Properties predicted by machine learning for materials that may not exist (not first-principles results).

When MnFe2F6 in P42/mnm (at 300 K) is calculated with ML-r2SCAN+U, the kL (no isotope scattering) is 6.6 W m-1 K-1.
When RuGa on β-Ga₂O₃(2̄01) is calculated with ML-r2SCAN with HSE06 band edges (remark: this method failed a lab check), the electron barrier height is 0.45 eV.
When SrSn₃O₄ in R3, no. 146 is calculated with ML-r2SCAN, quasi-harmonic to first order, the direction-averaged linear expansion coefficient αL(300 K) computed with the r2SCAN functional is 13.9 ×10⁻⁶ K⁻¹.
We ran ML-DFT (r2SCAN) on amorphous Si–Al–Y–O (24.6 at.% Si, 8.4 at.% Al, 2.1 at.% Y and 64.9 at.% O) (remark: a learned potential made the glass) and found that its estimated electronic gap counting tail states is 4.77 eV.